* F-43m ZnSe(110) on P63/mmc GaS(0001): ML-r²SCAN+rVV10 with HSE06 band edges conduction band step from GaS to ZnSe 0.03 eV
* Fm-3m LiF (100)/R-3c Al₂O₃ (0001) heterostructure: ML-r²SCAN+rVV10 with HSE06 band edges conduction band step from Al₂O₃ to LiF 1.04 eV
* P-3m1 MgAl2C2(0001) on F-43m AlAs(100): ML-r²SCAN+rVV10 with HSE06 band edges conduction band step from AlAs to MgAl₂C₂ 0.66 eV
* Fm-3m MgS (100)/Imma MgB₇ (010) heterostructure: ML-r²SCAN+rVV10 with HSE06 band edges conduction band step from MgB₇ to MgS -0.16 eV
* R-3 ZnSnF₆ (01-12)/P6₃mc CdSe (10-10) heterostructure: ML-r²SCAN+rVV10 with HSE06 band edges conduction band step from CdSe to ZnSnF₆ 0.27 eV
* Pnma CaTiO3(010) on P63/mmc BN(0001): ML-r²SCAN+rVV10 with HSE06 band edges conduction band step from BN to CaTiO₃ -2.01 eV
* Pmc21 AlGaN2(010) [wurtzite (10-10)] on 6H SiC(0001)A, fit 2: ML-r²SCAN+rVV10 with HSE06 band edges conduction band step from SiC to AlGaN₂ 0.23 eV
* C2/c Cs₂PaF₇ (001)/P-42₁m BaSe₃ (100) heterostructure: ML-r²SCAN+rVV10 with HSE06 band edges conduction band step from BaSe₃ to Cs₂PaF₇ 0.34 eV